Rough figures, taken from calculations and perturbed at random

## ferroelectric orthorhombic HfO2, hydrogen at an interstitial site adjacent to substitutional carbon on the oxygen site
approximate HSE results
(-1/+1) defect level above the top of the valence band: 2.82 eV